These calculated values have been blurred a little, so none is exact

According to approximate HSE06, a nearest-neighbor pair of N at an O site and substitutional F on the O sublattice in α-quartz SiO2 has an energy gain upon F_O(-1) + N_O(-1) → F_O–N_O(-2) of -0.75 eV. At the approximate HSE06 level, In on Ga's site next to a vacancy of N in wurtzite GaN [P63mc] shows a pair binding energy at total charge +2 of 0.47 eV. At the approximate HSE06 level, substitutional W on the Hf site paired with the S_O substitutional defect at nearest-neighbour distance in monoclinic HfO2 (remark: a level of S_O–W_Hf may be missing) shows a pair binding energy (S_O(0) + W_Hf(-1) → S_O–W_Hf(-1)) of 0.99 eV.